Properties predicted by machine learning for real and hypothetical materials.

ML-HSE06 gives orthorhombic SnMnFeO6 (I222, No. 23) an ε_inf of 6.6.
ML-r2SCAN predicts that La3O3Se (R-3) has an ε_inf of 7.7.
ML-HSE06 gives monoclinic RbCu(C2O4)2·2H2O (C2/m, No. 12) an ε_inf of 2.4.
ML-r2SCAN gives Bi2MoO6 (P321) an ε_inf of 6.3.
ML-r2SCAN gives Sn3O3N2 (Cmcm) an ε_inf of 5.1.
ML-HSE06 predicts that C6H4Cl2N2NiSe (P-1) has an ε_inf of 3.5.
ML-HSE06, on the structure from r2SCAN gives orthorhombic KScHfO4 (Pmc2_1, No. 26) a high-frequency dielectric constant (HSE06) of 3.6.
ML-r2SCAN predicts that rhombohedral V2Ru3Ge2 (R3m, No. 160) has an ε_inf of 32.
ML-HSE06 gives triclinic FeAl(BO3)2 (P-1, No. 2) an ε_inf of 3.7.
ML-r2SCAN gives ZnF2 (P-3m1) an electronic contribution to the dielectric constant from r2SCAN of 2.3.
ML-r2SCAN and r2SCAN+rVV10 predicts that monoclinic Rb6AlP3 (P2_1/m, No. 11) has an ε_inf of 5.6.
ML-r2SCAN predicts that trigonal YMnAsO6 (P312, No. 149) has an ε_inf of 4.7.
ML-HSE06 predicts that Ca2SeMoO6 (P21/c) has an ε_inf of 5.2.
ML-HSE06 gives tetragonal Mg3Tl4Cu2F24 (P-42_1m, No. 113) an ε_inf of 2.7.
ML-r2SCAN predicts that tetragonal La2MgAl2O7 (P-42_1m, No. 113) has an ε_inf of 3.3.
ML-r2SCAN+U and HSE06 predicts that trigonal SrGeRuO6 (P-31c, No. 163) has an ε_inf of 5.0.